Estimated by a model fitted to DFT

Q: What does ML-estimated r2SCAN+rVV10 give for hexagonal HfB2(11-20) deposited on wurtzite CuI(10-10) (remark: this method failed a lab check: work of separation)?
A: The ideal work of separation is 1.59 J m⁻².

Q: What does ML-estimated r2SCAN+rVV10 give for rock-salt MgO(100) deposited on rhombohedral ScBO3(10-14)?
A: The ideal work of separation is 0.76 J m⁻².